Compound & Symmetry & Method & Result \\
\hline
RbScSeTe & R-3m & ML-r2SCAN & r2SCAN electronic dielectric constant 6.6 \\
CrGa3O6 & Pc & ML-r2SCAN+U and HSE06 & ε∞ 4.1 \\
KNbAs2Br2O7 & Cmc21 & ML-r2SCAN & r2SCAN electronic dielectric constant 3.3 \\
Cd2OF2 & C2/m & ML-HSE06 & ε∞ 3.0 \\